# Neural-network predictions

ML-r2SCAN predicts that the (001) surface of Ca3Ge4 in P42/mnm has an E_vac − E_F of 3.1 eV.
ML-r2SCAN predicts that the (011) Mg₄Mn₃Ga₃ surface in Pmna, #53 has an E_vac − E_F of 3.7 eV.